{"formula": "Sr2Ge3Al5", "sg": "Cmc21", "xc": "ML-r2SCAN meta-GGA", "E_form (SOC) [eV atom⁻¹]": -0.31}
{"formula": "Sr2Ni5B4 (strontium nickel boride)", "sg": "C2/m", "xc": "ML-r2SCAN meta-GGA", "E_form (SOC) [eV atom⁻¹]": -0.28}
{"formula": "Co3Pd2Zn3", "sg": "Cmcm", "xc": "ML-r2SCAN meta-GGA", "E_form (SOC) [eV atom⁻¹]": -0.16}
{"formula": "La2HgO4 (lanthanum mercury oxide)", "sg": "C2/m", "xc": "ML-r2SCAN meta-GGA", "E_form (SOC) [eV atom⁻¹]": -2.80}
{"formula": "MgSnO", "sg": "C2/m", "xc": "ML-r2SCAN+rVV10", "E_form (SOC) [eV atom⁻¹]": -1.69}
{"formula": "Sc2LiAu intermetallic", "sg": "Fm-3m", "xc": "ML-r2SCAN meta-GGA", "E_form (SOC) [eV atom⁻¹]": -0.54}
{"formula": "Pd5Au6Sn intermetallic", "sg": "Immm", "xc": "ML-r2SCAN meta-GGA", "E_form (SOC) [eV atom⁻¹]": -0.17}
{"formula": "FAu2", "sg": "I41/amd", "xc": "ML-r2SCAN meta-GGA", "E_form (SOC) [eV atom⁻¹]": -0.44}
{"formula": "Y2Zn3Ru6Pt2 intermetallic", "sg": "P312", "xc": "ML-r2SCAN meta-GGA", "E_form (SOC) [eV atom⁻¹]": -0.30}
{"formula": "Na2AuP (sodium gold phosphide)", "sg": "Cmcm", "xc": "ML-r2SCAN meta-GGA", "E_form (SOC) [eV atom⁻¹]": -0.55}
{"formula": "TiRh6Ag2 intermetallic", "sg": "P-1", "xc": "ML-r2SCAN meta-GGA", "E_form (SOC) [eV atom⁻¹]": -0.14}
{"formula": "Cs2PbNpSe4 (cesium lead neptunium selenide)", "sg": "P2/m", "xc": "ML-r2SCAN+rVV10", "E_form (SOC) [eV atom⁻¹]": -1.36}
{"formula": "Rb2YbZnSb2 (rubidium ytterbium zinc antimonide)", "sg": "P-4m2", "xc": "ML-r2SCAN+rVV10", "E_form (SOC) [eV atom⁻¹]": -0.74}
{"formula": "Pu7NpTl32O40 (plutonium neptunium thallium oxide)", "sg": "P-3m1", "xc": "ML-r2SCAN meta-GGA", "E_form (SOC) [eV atom⁻¹]": -1.58}
{"formula": "Sr2Cu4AlSb3 (strontium copper aluminum antimonide)", "sg": "P-4m2", "xc": "ML-r2SCAN meta-GGA", "E_form (SOC) [eV atom⁻¹]": -0.48}
{"formula": "YRu2IrC (yttrium ruthenium iridium carbide)", "sg": "P4/mmm", "xc": "ML-r2SCAN meta-GGA", "E_form (SOC) [eV atom⁻¹]": -0.37}